Estimates, from a fitted model

# ML-estimated average volume per atom [Å³ per atom]; ML-estimated incompressibility [GPa]; ML-estimated highest Γ-point phonon frequency [cm⁻¹]; ML-estimated thermal conductivity [W/mK]; ML-estimated elastic modulus E [gigapascals]
Cs<sub>6</sub>SO<sub>6</sub> 26 23.7 870 0.63 20.9
NaLuGeO4 13.5 98 820 3.6 110
WSeBr<sub>4</sub> 30 12.1 340 1.0 18.6
Sb2Se3O9 14.9 30.9 850 4.0 54
K<sub>5</sub>Hf<sub>2</sub>F<sub>13</sub> (potassium hafnium fluoride) (space group C2/m, No. 12) 15.8 32.3 560 1.5 41.3
H<sub>5</sub>PC<sub>5</sub>AuBrO 13.5 11.3 3400 1.6 14.5
LiLaV<sub>4</sub>O<sub>12</sub> (lithium lanthanum vanadium oxide) 13.3 69 1000 2.2 71
Ca-Gd-Al-Ir compound CaGdAl<sub>5</sub>Ir<sub>4</sub> 17.5 144 420 15 165
Li<sub>4</sub>PbO<sub>3</sub> (lithium lead oxide) (space group Cc, No. 9) 11.6 54 610 3.1 82
Ge<sub>2</sub>H<sub>6</sub>O (space group P2<sub>1</sub>2<sub>1</sub>2<sub>1</sub>, No. 19) 12.9 7.6 2600 3.6 14.9
As<sub>2</sub>C<sub>12</sub>Se<sub>1.96</sub>S<sub>0.04</sub>F<sub>21</sub> 14.1 8.2 1500 1.3 10.3
CsNbSiO<sub>5</sub> 15.6 75 1100 1.7 126
K<sub>2</sub>W<sub>7</sub>Cl<sub>18</sub> (potassium tungsten chloride) 25 20.6 390 1.7 23.4
Na2ZrF2(TeO3)2 15.0 40.6 780 1.1 61
HKMnO<sub>3</sub> 12.5 48.0 1700 1.8 61
YCuSi<sub>4</sub> (yttrium copper silicide) 17.3 102 410 24 159